# Predictions of a model fitted to DFT (not calculations)

When the junction between CdS and AlAs$_{1-x}$P$_{x}$ (x = 0.75) grown on GaAs(001) is calculated with ML-HSE06+SOC (remark: this method failed a lab check), the VBM of the first layer relative to the second layer is -0.72 eV.